Estimates, from a fitted model

Table. ML-estimated energy gap [eV].
Ba5CaO6 | 4.17
Rb3Nb2SbS11 (Cc, No. 9) | 2.00
Ag0.02Li0.98GaSe2 | 3.20
indium orthoarsenate | 4.04
Eu(InO2)2 | 2.22
Ag2ZnSe2(H2O)2 | 2.36
Cs2Rb3Tb3Zn6S13 | 3.14
K2IrS3 | 1.27
K0.97Na0.03OZrN | 2.88
Cu1.96Zn0.99Ge0.28Si0.74Se3.8S0.2 | 1.85
Ho4AlSbS9 | 2.16
Na3TbCl6 | 6.25
Al1.4Fe0.6O3 | 2.79
As2Os0.9C0.1 | 0.87
Na2Ga2Bi2S3Cl8 | 2.63
NaRb2VCl6 | 2.60
CaZrO0.24S2.76 (Pnma, No. 62) | 2.24
BaPrMnS3 | 1.71
Tb4Sn(TeO)4 (C2/m, No. 12) | 0.62
NaAgSe2 | 1.27
AgBi0.9In0.1Se1.2S0.4Te0.4 | 0.50
CoO2(SeN)2 | 2.48
ordered Sn0.5Ge0.5F3 | 5.28
Mo0.2W0.8S2 | 2.08
AlIr2O4Cl | 2.26
KInSi2S6 (R-3m) | 2.94
InAs0.56P0.44 | 0.80
ZrPbSe2O8 | 4.28
Ba3Bi4Te9 | 0.35
Ir0.1Ru0.9S1.95 | 1.32
AgGa2AsSe2 | 1.29
NdMgPO | 2.21